ML estimates for real and hypothetical materials (not first-principles results).

ordered In0.25Al0.75Sb (space group P-43m), Li substituting for In / an ML model of the study of a defect (r²SCAN+rVV10, against HSE06's band edges) (remark: further charges may be stable) / defect formation energy at mid-gap under the most favorable growth conditions: 1.05 eV
InGaO3 (space group P6_3/mmc), In-site vacancy, at the defect's most favorable μ limit / ML-r²SCAN with HSE06 band edges (remark: further charges may be stable) / midgap formation energy: 6.51 eV
GaN (space group P63mc), Si on Ga's site, in the growth that favours it most / ML-r²SCAN with HSE06 band edges (remark: further charges may be stable) / midgap formation energy: -0.60 eV
InSe (space group P6_3/mmc), In-site vacancy, at the defect's most favorable μ limit / ML-r²SCAN+rVV10 with HSE06 band edges (remark: further charges may be stable) / midgap formation energy: 1.96 eV
MnP4 (space group P-1), Sb substituting for P, at the defect's most favorable μ limit / ML-r²SCAN with HSE06 band edges (remark: further charges may be stable) / midgap formation energy: 0.89 eV
CdO (space group R3m), F on O's site, in the growth that favours it most / ML-r²SCAN with HSE06 band edges (remark: further charges may be stable) / midgap formation energy: -1.10 eV
ZnSnO3 (space group R-3), Ce substituting for Zn, at the defect's most favorable μ limit / ML-r²SCAN with HSE06 band edges (remark: further charges may be stable) / midgap formation energy: -1.26 eV
ZnP2 (space group P2_1/c), N substituting for P, at the defect's most favorable μ limit / ML-r²SCAN with HSE06 band edges (remark: further charges may be stable) / midgap formation energy: 1.51 eV
SrBe3GaBO7 (space group R3), Y substituting for Sr, at the defect's most favorable μ limit / ML-r²SCAN with HSE06 band edges (remark: further charges may be stable) / midgap formation energy: 0.69 eV
γ-Li3VO4, Li-on-vanadium antisite, at the defect's most favorable μ limit / ML-r²SCAN with HSE06 band edges (remark: further charges may be stable) / midgap formation energy: 4.11 eV
ordered Ga0.5Al0.5Sb (space group I-42d), Sb-on-Ga antisite, at the defect's most favorable μ limit / ML-r²SCAN+rVV10 with HSE06 band edges (remark: further charges may be stable) / midgap formation energy: 1.63 eV
ordered CaS0.5Se0.5 (space group P-4m2), Li substituting for Ca, at the defect's most favorable μ limit / ML-r²SCAN+rVV10 with HSE06 band edges (remark: further charges may be stable) / midgap formation energy: 0.44 eV
Sr2Si (space group Pnma), La substituting for Sr, at the defect's most favorable μ limit / ML-r²SCAN with HSE06 band edges (remark: further charges may be stable) / midgap formation energy: -0.12 eV
ordered Hf0.5Ti0.5O2 (space group P-1), Mg interstitial / an ML model of the study of a defect (r²SCAN, against HSE06's band edges, with one trapped carrier's self-interaction removed) (remark: further charges may be stable) / defect formation energy at mid-gap under the most favorable growth conditions: -0.26 eV
SrPdSe (space group I4/mmm), O substituting for Se, at the defect's most favorable μ limit / ML-r²SCAN+rVV10 with HSE06 band edges (remark: further charges may be stable) / midgap formation energy: 2.18 eV
ordered Ga0.5Al0.5As0.5P0.5 (space group R3m), vanadium substituting for Al / an ML model of the study of a defect (r²SCAN, against HSE06's band edges) (remark: further charges may be stable) / defect formation energy at mid-gap under the most favorable growth conditions: 1.44 eV
SrCa5O6 (space group C2/m), Ho substituting for Ca, at the defect's most favorable μ limit / ML-r²SCAN with HSE06 band edges (remark: further charges may be stable) / midgap formation energy: -1.52 eV
Ba2CaTe3 (space group P-3m1), La substituting for Ca, at the defect's most favorable μ limit / ML-r²SCAN+rVV10 with HSE06 band edges (remark: further charges may be stable) / midgap formation energy: -0.87 eV
PdHf2S4 (space group C2/m), interstitial C / an ML model of the study of a defect (r²SCAN, against HSE06's band edges) (remark: further charges may be stable) / defect formation energy at mid-gap under the most favorable growth conditions: 3.49 eV
ordered Mg0.5Cd0.5SiP2 (space group I-4), Ni substituting for Si / an ML model of the study of a defect (r²SCAN, against HSE06's band edges) (remark: further charges may be stable) / defect formation energy at mid-gap under the most favorable growth conditions: 2.29 eV
AgIn(CO3)2 (space group R-3), F substituting for O / an ML model of the study of a defect (r²SCAN, against HSE06's band edges, with one trapped carrier's self-interaction removed) (remark: further charges may be stable) / defect formation energy at mid-gap under the most favorable growth conditions: 1.88 eV
BeSnAsP (space group Cc), Li substituting for Be / an ML model of the study of a defect (r²SCAN, against HSE06's band edges) (remark: further charges may be stable) / defect formation energy at mid-gap under the most favorable growth conditions: 0.74 eV
TiSn7O16 (space group Immm), Sb substituting for Sn / an ML model of the study of a defect (r²SCAN, against HSE06's band edges) (remark: further charges may be stable) / defect formation energy at mid-gap under the most favorable growth conditions: -1.27 eV
Rh2O3(II), N substituting for O, at the defect's most favorable μ limit / ML-r²SCAN with HSE06 band edges (remark: further charges may be stable) / midgap formation energy: 1.79 eV
ordered CdSe0.5S0.5 (space group P3m1), Fe interstitial, at the defect's most favorable μ limit / ML-r²SCAN+rVV10 with HSE06 band edges (remark: further charges may be stable) / midgap formation energy: 1.34 eV
orthorhombic ZnTa2O6, Co substituting for Zn, at the defect's most favorable μ limit / ML-r²SCAN with HSE06 band edges (remark: further charges may be stable) / midgap formation energy: -0.10 eV
Ni2Sn3Bi2S11 (space group Cmc2_1), C interstitial / an ML model of the study of a defect (r²SCAN, against HSE06's band edges) (remark: further charges may be stable) / defect formation energy at mid-gap under the most favorable growth conditions: 1.99 eV
BaWO4 (space group I41/a), Nb on W's site, in the growth that favours it most / ML-r²SCAN with HSE06 band edges (remark: further charges may be stable) / midgap formation energy: 0.76 eV
Sr3GaN3 (space group P6_3/m), vanadium substituting for Sr, at the defect's most favorable μ limit / ML-r²SCAN with HSE06 band edges (remark: further charges may be stable) / midgap formation energy: 1.79 eV
Lu2Sc2Zn7SO12 (space group P2/c), Mg on Sc's site, in the growth that favours it most / ML-r²SCAN with HSE06 band edges (remark: further charges may be stable) / midgap formation energy: 0.07 eV
GaTaO4 (space group P2/c), H interstitial, at the defect's most favorable μ limit / ML-r²SCAN with HSE06 band edges (remark: further charges may be stable) / midgap formation energy: 0.16 eV
Ag2SeO4 (space group Fddd), Ag-site vacancy, at the defect's most favorable μ limit / ML-r²SCAN with HSE06 band edges (remark: further charges may be stable) / midgap formation energy: 0.58 eV